# A fitted model's guesses for real and hypothetical materials (not first-principles results)

Task: estimate the ML-r2SCAN+rVV10 result for Cu1 P1 Sn1 in P3m1.
Answer: predicted band gap 0.0 eV

Task: estimate the ML-r2SCAN+rVV10 result for Zr4N7 in P63/mmc.
Answer: predicted band gap 0.0 eV